Rough figures, taken from calculations and perturbed at random

wurtzite GaN (space group P63mc), Be on Ga's site next to Li on Ga's site
functional: approximate HSE06
remark: the host may rearrange around Be_Ga–Li_Ga(+1); the host may rearrange around Be_Ga–Li_Ga(0)
transition level above valence band (+1/0): 0.44 eV

β-gallium sesquioxide, (Be_Ga + Ca_Ga) complex
functional: approximate HSE06
remark: the host may rearrange around Be_Ga–Ca_Ga(+1)
transition level above valence band (+1/0): -0.02 eV

ferroelectric orthorhombic hafnium(IV) oxide, (Sr_Hf + V_O) complex
functional: approximate HSE06
transition level above valence band (-2/-4): 5.66 eV

alpha-aluminum(III) oxide (space group R-3c), (C_O + N_O) complex
functional: approximate HSE06
remark: the host may rearrange around C_O–N_O(+3)
transition level above valence band (+3/+2): 2.32 eV